# A fitted model's guesses (not calculations)

| Compound | Space group | System | Theory | Remark | Result |
|---|---|---|---|---|---|
| amorphous Y-Hf-Zr-O (cation ratio Y:Hf:Zr = 46:33:21) | - | - | ML-r2SCAN+rVV10 | a learned potential made the glass | density ρ 6.7 g/cm³ |
| Nb<sub>3</sub>Pt(100) contact on CaSnF<sub>6</sub>(01-12) | - | - | ML-r2SCAN+rVV10 with HSE06 band edges | this method failed a lab check | n-type Schottky barrier height 0.9 eV |
| In<sub>0.1875</sub>Al<sub>0.75</sub>Ga<sub>0.0625</sub>As<sub>0.1875</sub>P<sub>0.8125</sub>/Al<sub>0.8125</sub>In<sub>0.1875</sub>P heterojunction on GaAs(001) | - | - | ML-HSE06 + SOC | this method failed a lab check | valence band offset E<sub>v</sub>(In<sub>0.1875</sub>Al<sub>0.75</sub>Ga<sub>0.0625</sub>As<sub>0.1875</sub>P<sub>0.8125</sub>) − E<sub>v</sub>(In<sub>0.1875</sub>Al<sub>0.8125</sub>P) 0.1 eV |
| (Ta,La)O<sub>x</sub>-inserted amorphous SiO<sub>2</sub>/HfO<sub>2</sub> (inserted cations: 75% Ta, 25% La) | - | - | ML-DFT-r2SCAN | a learned potential made the glass; this method failed a lab check; the HfO2 is largely crystalline | V<sub>t</sub> shift -0.26 V |
| In<sub>3</sub>Al<sub>2</sub>As<sub>5</sub> | C2, monoclinic | - | ML-HSEsol | without LO-TO splitting | top zone-centre optical mode 360 cm⁻¹ |
| CaNiPtO<sub>4</sub> | Imma, orthorhombic | at 300 K | ML-r2SCAN+U | - | κ<sub>lat</sub> without phonon-isotope scattering 13 W/mK |
| Ti<sub>3</sub>VSbPt<sub>6</sub> | Amm2, orthorhombic | - | ML-DFT-r2SCAN | - | plasma energy 2.0 eV |
| BiLuO<sub>3</sub>/Pb<sub>0.5</sub>Ca<sub>0.5</sub>HfO<sub>3</sub> heterojunction on La<sub>0.5</sub>Bi<sub>0.5</sub>In<sub>0.5</sub>Y<sub>0.5</sub>O<sub>3</sub>(001) | - | - | an ML model of a dielectric-dependent hybrid + SOC | this method failed a lab check | valence band offset E<sub>v</sub>(BiLuO<sub>3</sub>) − E<sub>v</sub>(Ca<sub>0.5</sub>Pb<sub>0.5</sub>HfO<sub>3</sub>) 0.0 eV |
| La2BiCuS5 | C2/c | - | ML-DFT-r2SCAN | - | ΔH<sub>f</sub> -1.6 eV/atom |
| K3Na3N2O8 | Pbcn | - | ML-DFT-r2SCAN | - | compression modulus 40 GPa |
| YMg3Au4 | P4/mmm | - | ML-DFT-r2SCAN | - | plasma energy 6.7 eV |
| AcCuP<sub>2</sub>Se<sub>6</sub> homobilayer | - | - | ML-r2SCAN+rVV10 | this method failed a lab check | work of separation 0.27 J/m2 |
| Ti(0001) in contact with brookite-structured TiO<sub>2</sub>(110) | - | - | ML-r2SCAN+rVV10 with HSE06 band edges | - | n-type Schottky barrier height 0.2 eV |
| Zn<sub>2</sub>FeNbO<sub>6</sub> | Fm-3m, cubic | (100) surface | ML-r2SCAN+U | - | IP 6.2 eV |
| FeB<sub>4</sub> contact to InGaP<sub>2</sub>(001) | - | - | ML-r2SCAN with HSE06 band edges | this method failed a lab check | n-type Schottky barrier height 0.8 eV |
| Li3CdMgPN4 | P21/m | (010) surface | ML-DFT-r2SCAN | - | surface energy σ 1.1 J/m2 |
| Cr14Ta3C16O2 | P-3m1 | (0001) surface | ML-DFT-r2SCAN | - | electron work function 6.4 eV |
| Sr<sub>2</sub>HfTiO<sub>6</sub> | Fm-3m, cubic | (100) surface | ML-DFT-r2SCAN | - | IP 4.8 eV |
| RaAuInS3 | Cmcm | (130) surface | ML-r2SCAN+rVV10 | - | IP 4.6 eV |
| Pt<sub>3</sub>GeBi | P-1, triclinic | - | ML-r2SCAN+rVV10 | - | estimated E<sub>g</sub> 0.0 eV |
| ZrNb9Al4InCo | P4mm | - | ML-DFT-r2SCAN | - | plasma energy 3.3 eV |
| amorphous Zr<sub>32.7</sub>Ti<sub>5.8</sub>O<sub>30.8</sub>N<sub>30.8</sub> | - | - | ML-r2SCAN+rVV10 | a learned potential made the glass | Young's modulus 153 GPa |
| crystalline NbZr on amorphous ZrO2 | - | - | ML-DFT-r2SCAN | a learned potential made the glass | W<sub>sep</sub> (unrelaxed) 4.0 J/m2 |
| crystalline W3TiN4 on amorphous HfO2 | - | - | ML-DFT-r2SCAN | a learned potential made the glass; this method failed a lab check | EWF 4.2 eV |
| La2Y4Zr6O21 | P21/m | - | ML-DFT-r2SCAN | without LO-TO splitting | top zone-centre optical mode 740 cm⁻¹ |
| Ga<sub>0.875</sub>In<sub>0.125</sub>P/GaAs heterojunction on Al<sub>0.8125</sub>Ga<sub>0.1875</sub>As(110) | - | - | ML-HSE06 + SOC | this method failed a lab check | conduction band offset E<sub>c</sub>(GaAs) − E<sub>c</sub>(In<sub>0.125</sub>Ga<sub>0.875</sub>P) -0.2 eV |
| TaMn<sub>2</sub>As<sub>8</sub>Se<sub>4</sub>S<sub>8</sub> | Pmmm, orthorhombic | neutral vacancy on the S sublattice, S-rich | ML-r2SCAN+rVV10 | - | energy of formation 1.5 eV |
| C<sub>4</sub>H<sub>4</sub>N<sub>6</sub>O<sub>2</sub> | P2<sub>1</sub>/c, monoclinic | O self-interstitial, in the growth that favours it most | ML-r2SCAN with HSE06 band edges | further charges may be stable | defect formation energy with E<sub>F</sub> halfway between the VBM and CBM 2.0 eV |
| Im-3m Cr(110) on R-3m RbDyO2(10-14) | - | - | ML-r2SCAN+rVV10 with HSE06 band edges | this method failed a lab check; 4f levels left out | n-type Schottky barrier height 1.4 eV |
| Ta<sub>4</sub>NiTe<sub>12</sub>Ir<sub>3</sub>Ru<sub>4</sub> | P-3m1, trigonal | - | ML-DFT-r2SCAN | - | plasma energy 1.7 eV |
| SrZr8Ni7Ge3C6 | Cmcm | - | ML-DFT-HSE06 | - | estimated E<sub>g</sub> 0.0 eV |
| Na<sub>4</sub>TaNb<sub>3</sub>O<sub>12</sub> | R3, rhombohedral | vacancy on the Ta sublattice | ML-DD-RSH-CAM | further charges may be stable | charge-state transition level (-1/0) referenced to the VBM 2.9 eV |